Properties predicted by machine learning for possibly hypothetical materials (not calculations)

Task: estimate the ML-HSE06 hybrid DFT result for LiBO2 in Pc.
Answer: formation energy -2.5 eV per atom